Machine-learning estimates, not calculations

Within estimated r2SCAN+rVV10, NdTe(100) on TiO(20-1) is found to have a work of separation per unit area of 1.29 J/m^2.
Within estimated r2SCAN+rVV10, AgInSe2(110) on MnO2(100) is found to have a work of separation per unit area of 0.84 J/m^2.